Machine-learning estimates, not calculations

I41md TaAs(101) on P-62m SrAs(10-10) was studied in surrogate r²SCAN+rVV10 (remark: this method failed a lab check: work of separation), where its work of separation (WoS) equals 1.7 J/m².
Within surrogate r²SCAN+rVV10, Bi(0001) (R-3m) grown on Ag2BaS2(0001) (P-3m1) (remark: this method failed a lab check: work of separation) is found to have a work of separation (WoS) of 0.63 J/m².
Within surrogate r²SCAN+rVV10, Pd4Se(001) (P-42_1c) grown on YB12(100) (Fm-3m) is found to have a work of separation (WoS) of 3.7 J/m².
Ti2InN(10-10) (P6_3/mmc) grown on CaSO4(100) (Cmcm) was studied in surrogate r²SCAN+rVV10 (remark: this method failed a lab check: work of separation), where its work of separation (WoS) equals 0.39 J/m².
PdHg(110) (P4/mmm) grown on ScVO4(100) (I4_1/amd) was studied in surrogate r²SCAN+rVV10 (remark: this method failed a lab check: work of separation), where its work of separation (WoS) equals 0.53 J/m².
Within surrogate r²SCAN+rVV10, BiTi8O7(010) (Cmmm) grown on ZrIr3(100) (Pm-3m) is found to have a work of separation (WoS) of 3.78 J/m².
SiTe2(01-11) (P-3m1) grown on TaNi3(010) (Pmmn) was studied in surrogate r²SCAN+rVV10, where its work of separation (WoS) equals 3.5 J/m².
Within surrogate r²SCAN+rVV10, Bi2Ir2O7(100) (Fd-3m) grown on Ta(100) (Im-3m) is found to have a work of separation (WoS) of 5.04 J/m².
YNi2(100) (Fd-3m) grown on YB4(001) (P4/mbm) was studied in surrogate r²SCAN+rVV10, where its work of separation (WoS) equals 4.69 J/m².
Within surrogate r²SCAN+rVV10, NbAs(101) (I4_1md) grown on MoGe2(001) (Pnma) is found to have a work of separation (WoS) of 3.61 J/m².
Within surrogate r²SCAN+rVV10, NbTe4(100) (P4/mcc) grown on Ge(111) (Fd-3m) (remark: this method failed a lab check: work of separation) is found to have a work of separation (WoS) of 0.89 J/m².
Within surrogate r²SCAN+rVV10, YSb(100) (Fm-3m) grown on IrF3(10-11) (R-3c) (remark: this method failed a lab check: work of separation) is found to have a work of separation (WoS) of 2.98 J/m².
Within surrogate r²SCAN+rVV10, Fm-3m VN(100) on F-43m InP(110) (remark: this method failed a lab check: work of separation) is found to have a work of separation (WoS) of 0.85 J/m².
AuSn(0001) (P6_3/mmc) grown on Ra(110) (Im-3m) was studied in surrogate r²SCAN+rVV10, where its work of separation (WoS) equals 2.1 J/m².
Within surrogate r²SCAN+rVV10, BaNbO3(100) (Pm-3m) grown on HfIr3(100) (Pm-3m) is found to have a work of separation (WoS) of 3.99 J/m².
Within surrogate r²SCAN+rVV10, Ta2Si(112) (I4/mcm) grown on Co2MnSi(111) (Fm-3m) is found to have a work of separation (WoS) of 4.57 J/m².
Within surrogate r²SCAN+rVV10, P-3m1 NiTe2(0001) on Fm-3m SrTe(100) (remark: this method failed a lab check: work of separation) is found to have a work of separation (WoS) of 0.43 J/m².
NiAl(110) (Pm-3m) grown on LaOS(201) (Cmce) was studied in surrogate r²SCAN+rVV10 (remark: this method failed a lab check: work of separation), where its work of separation (WoS) equals 1.47 J/m².
Ru7B3(10-10) (P6_3mc) grown on RuB2(001) (Pmmn) was studied in surrogate r²SCAN+rVV10, where its work of separation (WoS) equals 5.23 J/m².
Within surrogate r²SCAN+rVV10, YNiSb(110) (F-43m) grown on HfS3(001) (P2_1/m) is found to have a work of separation (WoS) of 1.16 J/m².
Zr2Si(101) (I4/mcm) grown on Cu2ZnGeS4(001) (I-42m) was studied in surrogate r²SCAN+rVV10 (remark: this method failed a lab check: work of separation), where its work of separation (WoS) equals 2.18 J/m².
Within surrogate r²SCAN+rVV10, ThNi2(0001) (P6/mmm) grown on SrMg2N2(10-11) (P-3m1) (remark: this method failed a lab check: work of separation) is found to have a work of separation (WoS) of 1.9 J/m².
Within surrogate r²SCAN+rVV10, TmIn3(111) (Pm-3m) grown on BP(111)B (F-43m) (remark: this method failed a lab check: work of separation) is found to have a work of separation (WoS) of 2.13 J/m².
Within surrogate r²SCAN+rVV10, Fd-3m LaNi2(110) on R-3m Ge4As2Te7(0001) (remark: this method failed a lab check: work of separation) is found to have a work of separation (WoS) of 1.91 J/m².